Predictions of a model fitted to DFT for known or invented materials:

CsLiTe (R-3, no. 148) was studied in ML-HSE06, where its predicted minimum vertical gap between the valence and conduction bands equals 3.15 eV.